Formula	Space group	Theory	Cohesive energy [eV/atom]
Au$_{5}$MnTa$_{4}$	P4/mmm	ML-r²SCAN	5.38